Estimates, from a fitted model

For each compound: ML-estimated highest phonon frequency [cm⁻¹]; ML-estimated compression modulus [gigapascals]; ML-estimated Debye θ [K]; ML-estimated melting point [K]
Na₃Yb₇Cd₂S₁₄ is 321 58 250 1600
LaHo₄SbS₉ is 351 71 280 1600
Tl₂PdI₄ is 186 12.5 94 590
Rb₄ZnP₂ is 396 17.6 160 930
GdLiSe₂ is 240 42.5 240 1600
YGa₂.₇In₀.₃B₄O₁₂ is 1359 173 590 1600
Ca₈Ga₁₆Si₃₀ is 418 72 390 1000
ZnCu₂Cl₂O₂ is 624 45.2 270 1000